Machine-learning estimates, not calculations

Calculations on P on Si's site next to Y on Si's site in silicon with estimated HSE06 yield a binding energy at E_F = mid-gap of 1.12 eV. Calculations on the Cu_i-Cu_i pair in monoclinic HfO2 with estimated HSE06 yield a reaction energy gain for Cu_i(+1) + Cu_i(+1) → Cu_i–Cu_i(+2) of 0.14 eV. With ML-estimated HSE06, we obtain for substitutional Fe on the Al site and a single N atom replacing O side by side in theta-Al2O3 in C2/m a charge-conserving binding energy for Fe_Al(+1) + N_O(+3) → Fe_Al–N_O(+4) of -0.24 eV. With estimated HSE06, we obtain for the O_Si-S_Si pair in 4H-SiC a binding energy evaluated at the valence band's top of -0.75 eV.